Task: estimate the ML-r2SCAN result for tetragonal Y4Ge2O [I4/mmm].
Answer: shear modulus μ 47.5 GPa